Machine-learning estimates, not calculations

At the surrogate r²SCAN+rVV10 level, Pca21 ZrO2(210) on Pnnm FeP2(001) shows a work of separation of 1.61 J/m². At the surrogate r²SCAN+rVV10 level, Li(100) [Im-3m] grown on HfRu(100) [Pm-3m] shows a work of separation of 2.63 J/m².